Output of a DFT surrogate (not simulated directly).

- C6H2Cl3I (R32), neutral Cl vacancy, Cl-rich: ML-r2SCAN+rVV10 formation energy E_f 2.69 eV
- Ba2Mg5Cd3O10 (No. 14): ML-HSE06 predicted band gap Eg 3.18 eV
- Be6ZnCd2O9 (No. 87), temperature: 300: ML-r²SCAN isotropic average of the lattice thermal conductivity tensor at 300 K without isotopic disorder (phonon Boltzmann equation, r2SCAN meta-GGA) 9.4 W/mK
- Co2PdPt (No. 129): ML-HSE06 predicted band gap Eg 0.00 eV